These calculated values have been blurred a little, so none is exact.

Note on the zirconium–fluorine complex (Zr_Hf–F_i) in m-HfO2 (remark: Zr_Hf–F_i(+1) can rearrange into a lower defect; the host may rearrange around Zr_Hf–F_i(0); Zr_Hf–F_i can rearrange into a lower defect): (0/+) level relative to the valence band maximum with approximate PBE0 is 0.85 eV.
Based on approximate r²SCAN, the (3−/2−) level relative to the valence band maximum for a vacancy of Hf next to a vacancy of O in HfZrO4 (Pc, an ordered alloy) is estimated at 4.56 eV.
For a system consisting of the oxygen–oxygen complex (O_i–O_i) in β-Ga2O3 (remark: O_i–O_i(-4) may not be converged), the approximate HSE (4−/2−) level relative to the valence band maximum is about 3.91 eV.
The approximate r²SCAN functional places the (+/2+) level relative to the valence band maximum for the phosphorus–phosphorus complex (P_Ge–P_Ge) in α-Ge at 0.32 eV.
Density functional theory with approximate r²SCAN puts the (−/0) level relative to the valence band maximum for Zn on Si's site next to interstitial H in diamond cubic Si (Fd-3m) at 0.2 eV.
The approximate r²SCAN (0/+) level relative to the valence band maximum for Fe on Ga's site next to Mg on Ga's site in beta-Ga2O3 (C2/m) is 0.35 eV.
In this work, the (0/2+) level relative to the valence band maximum for Ge on Y's site next to interstitial H in cubic Y2O3 (Ia-3) at the approximate r²SCAN level is about 2.77 eV.
When the germanium–vacancy complex (Ge_Si–V_Si) in beta-Si3N4 (P63/m, hexagonal) (remark: Ge_Si–v_Si can rearrange into a lower defect) is treated with approximate r²SCAN, the (−/0) level relative to the valence band maximum is about 0.57 eV.
The entry for the gallium–yttrium complex (Ga_Hf–Y_Hf) in ordered Hf0.5Zr0.5O2 (Pc, monoclinic, an ordered alloy) records the approximate HSE (2−/−) level relative to the valence band maximum as about 0.65 eV.
Turning to an oxygen–zinc divacancy (V_O–V_Zn) in InGaZnO4 (P2/m, monoclinic, an ordered alloy), the approximate PBE0 (+/2+) level relative to the valence band maximum amounts to about 0.6 eV.
The short answer is that the approximate HSE (+/2+) level relative to the valence band maximum for the fluorine–zirconium complex (F_O–Zr_Y) in cubic Y2O3 (Ia-3, cubic) is about 4.38 eV.
Approximate r²SCAN (0/+) level relative to the valence band maximum for Al on Si's site next to O on C's site in 4H-SiC (P63mc): 2.13 eV.
Approximate r²SCAN | the iron–lithium complex (Fe_Ga–Li_i) in monoclinic Ga2O3 | (+/2+) level relative to the valence band maximum | about 0.2 eV
We report the approximate r²SCAN (2−/−) level relative to the valence band maximum for Na on Ca's site next to O on F's site in CaF2 (Fm-3m) as about 3.59 eV.
The approximate r²SCAN data give the (+/2+) level relative to the valence band maximum for the gallium–nitrogen complex (Ga_Al–N_O) in sapphire (Al2O3) as 0.37 eV.
In this work, the (2−/−) level relative to the valence band maximum for the chlorine–zirconium complex (Cl_O–Zr_Al) in α-Al2O3 (R-3c, rhombohedral) (remark: Cl_O–Zr_Al(-1) has rearranged away from the named sites; the host may rearrange around Cl_O–Zr_Al(-1); Cl_O–Zr_Al(-2) has rearranged away from the named sites; the host may rearrange around Cl_O–Zr_Al(-2)) at the approximate r²SCAN level is about 7.38 eV.
